Estimated by a model fitted to DFT

[surrogate r2SCAN+rVV10] Gd2BiO2(001)/LaGa2(0001) interface: ideal work of separation = 2.51 J m-2
[surrogate r2SCAN+rVV10] Al(100)/Zr3AlN(001) interface: ideal work of separation = 2.8 J m-2